Compound, Symmetry, Theory, Static dielectric constant ε_0
SiSn3Se8, Cm, ML-r²SCAN, 14
rhombohedral B6Ba2MgO12, R-3c, ML-r²SCAN, 7